- a-Ba₂₄Ag₉Te₄₂Se₂₅ (at.%): ML-r²SCAN with HSE06's shift (remark: a learned potential made the glass; this method failed a lab check) estimated Tauc optical gap 1.11 eV
- RuZn₄₅Mn₄Ta₆ (P312, #149): ML-r2SCAN meta-GGA estimated energy gap 0.00 eV
- amorphous B76C20Si4 at 2.369 g/cm³: ML-r2SCAN meta-GGA (remark: a learned potential made the glass) static dielectric constant 15.9
- Ga (Fm-3m), dilute S solute: ML-r2SCAN meta-GGA solution energy relative to the elemental solute 0.56 eV